Estimated by a model fitted to DFT

ML-r2SCAN+rVV10 predicts that a WO3(001)/Ba2OTe(001) stack has a work of separation per unit area of 0.39 J m⁻².
ML-r2SCAN+rVV10 predicts that P4/mmm FeNi(100) on Fm-3m SrO(100) (remark: this method failed a lab check: work of separation) has a work of separation per unit area of 1.58 J m⁻².